Surrogate-model predictions

I4/mcm W2B(211) on P6/mmm MgB2(10-10) by ML-estimated r2SCAN+rVV10 → interface separation energy 5.4 J m-2
IrGe(001) covered by Zr2Si(101) by ML-estimated r2SCAN+rVV10 → interface separation energy 4 J m-2
Imma Ca3GeO(121) on Fm-3m CeO2(111) by ML-estimated r2SCAN+rVV10 → interface separation energy 1.4 J m-2
interface between Sn(100) and IrSi(011) by ML-estimated r2SCAN+rVV10 (remark: this method has passed no lab check, and failed one on pairs that react) → work of interfacial separation per unit area 1.8 J m-2
Li3TaO4(001) covered by Te(10-10) by ML-estimated r2SCAN+rVV10 → interface separation energy 0.3 J m-2
Zr2Se(100) covered by HfGe2(010) by ML-estimated r2SCAN+rVV10 → interface separation energy 2.3 J m-2
BaMg2Sb2(10-11) covered by RuGa2(111) by ML-estimated r2SCAN+rVV10 → interface separation energy 1.3 J m-2
ScB12(110) covered by TaN(10-10) (P-62m) by ML-estimated r2SCAN+rVV10 → interface separation energy 4.2 J m-2
ScB2(0001) covered by DyH2(111) by ML-estimated r2SCAN+rVV10 → interface separation energy 3.2 J m-2
HfSe3(001) covered by Tc(10-11) by ML-estimated r2SCAN+rVV10 (remark: this method failed a lab check: work of separation) → interface separation energy 2.1 J m-2
SiC2N4(111) covered by YMg(111) by ML-estimated r2SCAN+rVV10 (remark: this method failed a lab check: work of separation) → interface separation energy 1.8 J m-2
rhombohedral Ga2O3(01-12) covered by Ru(10-10) by ML-estimated r2SCAN+rVV10 (remark: this method failed a lab check: work of separation) → interface separation energy 2.1 J m-2
PaIr3(100) covered by LaPt2(110) by ML-estimated r2SCAN+rVV10 → interface separation energy 3.7 J m-2
Ga2Te5(121) covered by YSe(100) by ML-estimated r2SCAN+rVV10 (remark: this method failed a lab check: work of separation) → interface separation energy 1.4 J m-2
Mo5Ge3(110) covered by PtTe2(0001) by ML-estimated r2SCAN+rVV10 → interface separation energy 1.7 J m-2
P42/mnm Bi2MgO6(100) on R-3m CuAlO2(11-20) by ML-estimated r2SCAN+rVV10 → interface separation energy 1.7 J m-2